Estimates for ideal, clean interfaces

| Formula | Method | Remark | Work of separation [J/m²] |
|---|---|---|---|
| Fm-3m YP(100)/Fm-3m PbSe(100) stack | ML-r2SCAN+rVV10 | this method failed a lab check: work of separation | 0.56 |
| Im-3m K(110)/Pnma GdAlO3(001) stack | ML-r2SCAN+rVV10 | this method failed a lab check: work of separation | 0.62 |